Machine-learning estimates for known or invented materials (not calculations):

Task: estimate the ML-HSE06+SOC result for the GaAs1−xSbx (x = 0.375)/Sn heterojunction, (001) orientation, at the in-plane lattice constant of AlAs0.55Sb0.45 (remark: this method failed a lab check).
Answer: valence band offset of GaAs0.625Sb0.375 with respect to Sn -0.13 eV

Task: estimate the ML-r²SCAN+rVV10 result for IMnBr (#156).
Answer: predicted energy band gap 2.47 eV